These calculated values have been blurred a little, so none is exact

Compound, Space group, Case, Theory, Remark, Result
InGaZnO4, P2/m, "complex of N on the O sublattice and the F_O substitutional defect at nearest-neighbour separation, an ordered alloy", approximate HSE06, -, E(+1/0) − E_VBM 1.38 eV
α-quartz SiO2, -, P substituting for Si and Hf at a site normally held by Si side by side, approximate HSE06, Hf_Si–P_Si(-1) has rearranged away from the named sites; the host may rearrange around Hf_Si–P_Si(-1), +1/-1 thermodynamic level (from VBM) 5.16 eV
zircon-type HfSiO4, -, one P atom in place of a host Si atom paired with a single Si vacancy at nearest-neighbour distance, approximate HSE06, P_Si–v_Si(+1) can rearrange into a lower defect; P_Si–v_Si can rearrange into a lower defect, +1/0 charge-state transition energy above the VBM 1.91 eV
tetragonal SrTiO3, -, vacancy on the O sublattice adjacent to Fe occupying one Ti site, approximate HSE06, "sensitive to the host's soft mode; the perfect host can distort, which the reference lacks", thermodynamic +4/+3 level above the valence band 0.67 eV